Estimated by a model fitted to DFT

* m-O2Zr, Cr–Te complex (Cr(i)–Te(O)): estimated HSE06 association energy ((Te(O)-Cr(i))••• formed from Te(O)× + Cr(i)•••, isolated defects minus complex) 0.55 eV
* theta-Al2O3 (space group C2/m), N on O's site next to interstitial Ni: ML-estimated HSE06 association energy ((N(O)-Ni(i))• formed from N(O)× + Ni(i)•, isolated defects minus complex) 1.75 eV